## SnMoO5 (I-4m2)
ML-r2SCAN results
electron polaron mass: 2.38 m_e

## Ba2LaSmO5 (Cmc2_1)
ML-r2SCAN results
electron polaron mass: 1.21 m_e

## BaAs (P-62m)
ML-r²SCAN+rVV10 and r²SCAN results
electron polaron mass: 0.322 m_e

## In4SiS4 (Pa-3)
ML-r2SCAN results
electron polaron mass: 0.194 m_e

## Ge2OTe (R3m)
ML-r²SCAN+rVV10 and r²SCAN results
electron polaron mass: 0.381 m_e

## ZrGe2Te8W6Se10 (P1)
ML-r²SCAN+rVV10 and r²SCAN results
electron polaron mass: 0.59 m_e

## Li2CdSiSe2S2 (C2)
ML-r2SCAN results
electron polaron mass: 0.348 m_e

## Sr2B2O5 (P212121)
ML-r2SCAN results
electron polaron mass: 0.98 m_e

## Cd6SnSe4S4 (Pbcn)
ML-r2SCAN results
electron polaron mass: 0.160 m_e

## Sr4Y2Tc3O13 (I4_1)
ML-r2SCAN results
electron polaron mass: 3.16 m_e

## CsY2TlCd4Te4S4 (P-1)
ML-r2SCAN results
electron polaron mass: 0.98 m_e

## La4N2O3 (C2/m)
ML-r²SCAN+rVV10 and r²SCAN results
electron polaron mass: 1.52 m_e

## Ba7Mg4Sb6O26 (P-1)
ML-r2SCAN results
electron polaron mass: 0.57 m_e

## SrTi2B2O8 (Pnma)
ML-r2SCAN results
electron polaron mass: 11.5 m_e

## Li2Al2TeSe3 (C2)
ML-r²SCAN+rVV10 and r²SCAN results
electron polaron mass: 0.44 m_e

## Sr4TiFe2Sb2O14 (P21/m)
ML-r2SCAN results
electron polaron mass: 4.8 m_e